Properties predicted by machine learning for real and hypothetical materials:

Compound, Functional, Remark, Result
PbSnO3/LaAl0.5Sc0.5O3 on SrTiO3(001), an ML model of a dielectric-dependent hybrid + SOC, this method failed a lab check, conduction band offset ΔEc (positive if lower in PbSnO₃) 2.6 eV
PbHf₀.₇₅Sn₀.₂₅O₃/lead hafnate interface (substrate: SrZr₀.₂₅Ti₀.₇₅O₃(001)), an ML model of a dielectric-dependent hybrid + SOC, this method failed a lab check, conduction band offset ΔEc (positive if lower in PbHf₀.₇₅Sn₀.₂₅O₃) 0.1 eV
strontium titanate/SrZr₀.₇₅Ti₀.₂₅O₃ interface (substrate: Ba₀.₅Sr₀.₅Sn₀.₂₅Ti₀.₇₅O₃(001)), an ML model of a dielectric-dependent hybrid + SOC, this method failed a lab check, conduction band offset ΔEc (positive if lower in SrTiO₃) 0.8 eV
LaAl₀.₇₅In₀.₂₅O₃/Ba₀.₅Sr₀.₅TiO₃ interface (substrate: BiSc₀.₇₅In₀.₂₅O₃(001)), an ML model of a dielectric-dependent hybrid + SOC, this method failed a lab check, conduction band offset ΔEc (positive if lower in LaAl₀.₇₅In₀.₂₅O₃) -2.6 eV
potassium tantalate/Sr₀.₅Pb₀.₅Hf₀.₅Ti₀.₅O₃ interface (substrate: BiScO₃(001)), an ML model of a dielectric-dependent hybrid + SOC, this method failed a lab check, conduction band offset ΔEc (positive if lower in KTaO₃) 0.6 eV
LaAl0.25Sc0.75O3/LaAl0.5In0.5O3 on SrZr0.75Sn0.25O3(001), an ML model of a dielectric-dependent hybrid + SOC, this method failed a lab check, conduction band offset ΔEc (positive if lower in LaAl₀.₂₅Sc₀.₇₅O₃) -0.2 eV
Ba₀.₅Sr₀.₅TiO₃/PbTi₀.₂₅Ge₀.₇₅O₃ interface (substrate: PrScO₃(001)), an ML model of a dielectric-dependent hybrid + SOC, this method failed a lab check, conduction band offset ΔEc (positive if lower in Ba₀.₅Sr₀.₅TiO₃) -0.1 eV
β-Al₁.₂₅In₀.₂₅Ga₀.₅O₃/β-Al₀.₅Ga₁.₅O₃ interface (substrate: β-Al₁.₂₅Ga₀.₇₅O₃(−201)), an ML model of a dielectric-dependent hybrid + SOC, this method failed a lab check, conduction band offset ΔEc (positive if lower in β-Al₁.₂₅In₀.₂₅Ga₀.₅O₃) -0.4 eV